These calculated values have been blurred a little, so none is exact

* zinc-blende GaAs, Mg_Ga-N_As pair: approximate HSE06 Fermi-level-dependent binding energy at the conduction band's bottom 1.04 eV
* α-quartz SiO2, hafnium on the silicon site paired with a copper interstitial: approximate HSE06 fixed-charge binding energy for Hf_Si(0) + Cu_i(+2) → Hf_Si–Cu_i(+2) 0.66 eV
* wurtzite AlN, nearest-neighbour configuration of Mg substituting for Al and the Ga_Al substitutional defect: approximate HSE06 binding energy for E_F pinned at the valence band's top 0.05 eV
* monoclinic HfO2, substitutional Ba on the Hf site with substitutional Ta on the Hf site as its nearest neighbour: approximate HSE06 charge-conserving binding energy for Ba_Hf(-2) + Ta_Hf(0) → Ba_Hf–Ta_Hf(-2) 0.25 eV
* zinc-blende AlAs, 1NN complex of C substituting for As with the C-on-As substitution: approximate HSE06 energy released by the reaction C_As(-1) + C_As(-1) → C_As–C_As(-2) -0.58 eV